Rough figures, taken from calculations and perturbed at random

- monoclinic HfO2, lutetium at a hafnium site next to nitrogen substituting for oxygen: approximate HSE06 (remark: the host may rearrange around Lu_Hf–N_O(+2); the host may rearrange around N_O(+3)) energy lowering upon pairing, Lu_Hf(-1) + N_O(+3) → Lu_Hf–N_O(+2) 1.34 eV
- InGaZnO4 (P2/m), first-neighbour pair formed by N at a site normally held by O and a single Al atom replacing Ga, an ordered alloy: approximate HSE06 (remark: the host may rearrange around N_O(+2)) binding energy (positive if they attract) (Al_Ga(0) + N_O(+2) → Al_Ga–N_O(+2)) 0.65 eV
- HfZrO4 (Pc), substitutional W on the Hf site in the first coordination shell of one H atom in an interstitial position, an ordered alloy: approximate HSE06 (remark: some electrons of W_Hf–H_i(-3) may be the host's own) association energy for W_Hf(-2) + H_i(-1) → W_Hf–H_i(-3) 0.27 eV
- α-Al2O3, Zr on the Al sublattice directly beside Zr at a site normally held by Al: approximate HSE06 binding energy for Zr_Al(-1) + Zr_Al(-1) → Zr_Al–Zr_Al(-2) 1.87 eV
- 4H-SiC, nearest-neighbour pair of C occupying one Si site and Mg occupying one Si site: approximate HSE06 binding energy (positive if they attract) (C_Si(0) + Mg_Si(0) → C_Si–Mg_Si(0)) 0.63 eV
- bixbyite In2O3, Al on In's site next to interstitial H: approximate HSE06 binding energy at E_F = mid-gap 0.55 eV
- hexagonal GeO2, P_Ge substitutional defect next to P substituting for Ge: approximate HSE06 binding energy (positive if they attract) (Fermi level at the host's own trapped hole's level) -1.09 eV
- hexagonal GaN, Zn substituting for Ga next to C occupying one Ga site: approximate HSE06 binding energy (positive if they attract) (C_Ga(+1) + Zn_Ga(-1) → C_Ga–Zn_Ga(0)) 0.69 eV
- wurtzite AlN, Hf at a site normally held by Al paired with the Ti-on-Al substitution at nearest-neighbour distance: approximate HSE06 complex binding energy for total charge +1 0.17 eV
- hexagonal La2O3, F on O's site next to a vacancy of La: approximate HSE06 (remark: the host may rearrange around F_O–v_La(0); F_O–v_La can rearrange into a lower defect; a level of F_O(0) may be missing; the host may rearrange around v_La(0)) binding energy of the neutral pair 4.2 eV
- monoclinic ZrO2, C on O's site next to Ga on Zr's site: approximate HSE06 defect-pair binding energy for C_O(-2) + Ga_Zr(-1) → C_O–Ga_Zr(-3) 0.35 eV
- silicon, Se on Si's site next to interstitial H: approximate HSE06 binding energy (positive if they attract) (Se_Si(0) + H_i(+1) → Se_Si–H_i(+1)) 2.28 eV